NaVSe3 [P1] was studied in ML-HSE06, where its estimated bandgap energy equals 0.87 eV.
Cr2CoNi [P3] was studied in ML-HSE06, where its estimated bandgap energy equals 0.00 eV.
NiTaS4 [C2/m] was studied in ML-HSE06, where its estimated bandgap energy equals 0.00 eV.
K2Rb4EuYF12 [R-3m] was studied in ML-HSE06, where its estimated bandgap energy equals 4.95 eV.